A fitted model's guesses for known or invented materials

ML-r2SCAN and r2SCAN+rVV10 gives KNa3Au2P2 (space group Pm, no. 6) a static permittivity of 15.

ML-r2SCAN gives NaNdW2O8 (space group I-4, no. 82) a static permittivity of 11.

ML-r2SCAN+U and HSE06 gives ScNO4 (space group Cmcm, no. 63) a static permittivity of 10.

ML-r2SCAN+rVV10 and PBEsol+U gives BaCaMnTe3 (space group Cmcm, no. 63) a static permittivity of 13.

ML-r2SCAN+rVV10, with PBEsol+U's ε∞ predicts that Mn3Sb2Te6 (space group Cmc21, no. 36) has a static permittivity of 49.

ML-r2SCAN+U predicts that KNaNi2O4 (space group P21/c) has a static permittivity of 9.

ML-r2SCAN predicts that ScCuO2 (space group R-3m, no. 166) has a static permittivity of 13.

ML-r2SCANh gives SmSnO3Cl (space group C2/m, no. 12) a static permittivity of 11.

ML-r2SCAN gives AlNb3O6 (space group P1) a static permittivity of 15.

ML-r2SCAN+rVV10 and PBEsol gives NaGd2CuTe4 (space group Cmcm) a static permittivity of 19.

ML-r2SCAN predicts that Mg3Nb2Al3Ag4F29 (space group P-1, no. 2) has a static permittivity of 7.

ML-r2SCAN+rVV10 predicts that SnNd2Ge2S8 (space group Cc) has a static permittivity of 17.